Neural-network predictions

* Gd2I3Ir3Y [P3m1]: ML-DFT-r2SCAN shear modulus 15.7 GPa
* Ca3Si4Y2 [P21/c]: ML-DFT-r2SCAN shear modulus 41.7 GPa
* Zr5AgBi3 [P63/mcm]: ML-DFT-r2SCAN shear modulus 57 GPa
* MgPt3Mn2 [P6/mmm]: ML-DFT-r2SCAN shear modulus 69 GPa
* Sc2ZnFe5N2 [C2/m]: ML-DFT-r2SCAN shear modulus 79 GPa
* Ga3Ni4Sn4 [I-43m]: ML-DFT-r2SCAN shear modulus 39.6 GPa
* CaMo16O44 [R-3]: ML-DFT-r2SCAN shear modulus 32.7 GPa
* Cu3Er2KS5 [Cmcm]: ML-DFT-r2SCAN shear modulus 36.1 GPa